This document contains no calculations or measurements, only machine-learned estimates of what each named method would give. Some random noise has been added.

Applied to the Se vacancy paired with Te occupying one Se site at nearest-neighbour distance in monolayer MoSe2, estimated HSE06 gives the pair stabilization energy (energy saved by combining two neutral defects into a neutral complex) as 0.60 eV.
For the first-neighbour pair formed by the Zr interstitial and one vanadium atom in place of a host Si atom in α-quartz SiO2, the neutral-pair binding energy (positive when the pair is more stable than its separate neutral parts) at the estimated HSE06 level of theory is 3.35 eV.
Q: What is the estimated HSE06 defect binding energy (pair and separate parts all uncharged, positive means bound) for the first-neighbour pair formed by Zn substituting for C and Cu occupying one C site in diamond? A: 1.8 eV.
For the defect-pair binding energy (all species neutral, positive for attraction) of substitutional Bi on the Al site and the Fe-on-Al substitution on neighbouring sites in θ-Al2O3, estimated HSE06 yields 1.37 eV.
The estimated HSE06 functional places the binding energy for the first-neighbour pair formed by one F atom in an interstitial position and interstitial Ni in C (Fd-3m) (remark: all defects neutral) at 4.47 eV.
Next is a pair of adjacent defects in In0.5Ga0.5As, with In and Ga in alternate (001) planes (the real alloy is mostly random) comprising Mo at a site normally held by Ga and a single In vacancy, where estimated HSE06 puts the binding energy (separated minus paired, all defects neutral) at 0.50 eV.
When the first-neighbour pair formed by Sc at an interstitial site and Al substituting for B in bulk hexagonal BN (remark: all defects neutral) is treated with estimated HSE06, the binding energy is 2.25 eV.
For monoclinic ZrO2 containing a single Na interstitial and the Pd interstitial as nearest neighbours (remark: all defects neutral), the defect-pair binding energy at the estimated HSE06 level of theory is 1.18 eV.
Q: What is the estimated HSE06 neutral-state binding energy for Sr at a site normally held by Te next to Au at a site normally held by Te in monolayer MoTe2? A: 0.8 eV.
Estimated HSE06 puts the neutral-pair binding energy for Cu2O with an extra Hf atom between lattice sites sitting right next to substitutional Li on the Cu site at about 0.8 eV.
Density functional theory with estimated HSE06 puts the pair binding strength (energy by which the neutral pair lies below its separate neutral constituents) for substitutional P on the Si site and Ca occupying one Si site side by side in zircon, ZrSiO4 at 5.89 eV.
According to estimated HSE06, the pair binding energy (neutral charge states, negative if unbound) for the P_Zn substitutional defect and the Ba-on-Zn substitution side by side in zinc-blende ZnSe equals about 1.12 eV.
Based on estimated HSE06, the neutral-pair binding energy for one Pt atom in an interstitial position taken up by an empty Al lattice site in LaAlO3 is estimated at about 9.15 eV.
The estimated HSE06 prediction for the pair stabilization energy (energy saved by combining two neutral defects into a neutral complex) of an interstitial N atom and an interstitial Ni atom in adjacent positions in the GaSb (F-43m) lattice is 1.4 eV.
In estimated HSE06, the neutral binding energy (referenced to the two isolated neutral defects, positive if pairing is favoured) associated with Ni substituting for N and the Cu_N substitutional defect side by side in orthorhombic Si2N2O is 1.2 eV.
